Machine-learning estimates, not calculations

C [Fd-3m], Al on C's site next to interstitial vanadium (V, which isn't a vacancy) | estimated HSE | binding energy (positive if they attract) (Al_C(-1) + vanadium_i(0) → Al_C–vanadium_i(-1)): 1.13 eV
monoclinic HfO2, first-neighbour pair formed by a single S atom replacing O and Y occupying one Hf site | surrogate HSE06 | binding energy (Fermi level at mid-gap): 0.21 eV
zinc-blende SiGe [F-43m], nearest-neighbour configuration of Sn on the Si sublattice and the F-on-Si substitution, an ordered alloy | ML-estimated HSE06 | energy released by the reaction F_Si(+1) + Sn_Si(0) → F_Si–Sn_Si(+1): 0.46 eV
rutile SnO2, 1NN complex of the K-on-Sn substitution with interstitial Cl | surrogate HSE06 (remark: shallow levels aren't counted) | transition level above valence band (-1/-2): 1.67 eV
monoclinic ZrO2, complex of lutetium in place of one zirconium atom and yttrium substituting for zirconium | surrogate HSE06 (remark: shallow levels aren't counted) | (0/-2) level measured from the valence band maximum: 1.08 eV
β-Ga2O3, Sr on Ga moving with a neighbouring V_Ga, q = -4 | ML-estimated r2SCAN | migration enthalpy: 2.37 eV
BAs, vacancy-assisted Hf on B sites (with V_B) carrying total charge -2, zinc-blende | estimated r2SCAN | migration barrier: 3.72 eV
Si2N2O [Cmc21], complex of a F atom occupying a N site and interstitial Ni | estimated HSE06 (remark: shallow levels aren't counted) | location of ε(+3/+2) above the valence band edge: 0.31 eV
SiC, As in interstitial configuration, q = +3, 4H | ML-estimated HSE06 | diffusion barrier: 2.58 eV
α-Al2O3, Ge_Al-F_i pair | ML-predicted HSE06 | fixed-charge binding energy (q = +2): -0.45 eV
HfZrO4 [Pc], Ti on Hf's site next to interstitial Fe, an ordered alloy | ML-predicted HSE06 (remark: shallow levels aren't counted) | E(+2/+1) − E_VBM: 2.7 eV
zinc-blende AlAs, nearest-neighbour pair of an interstitial N atom and an extra Cl atom between lattice sites | estimated HSE06 (remark: shallow levels aren't counted) | transition level above valence band (+1/0): 0.28 eV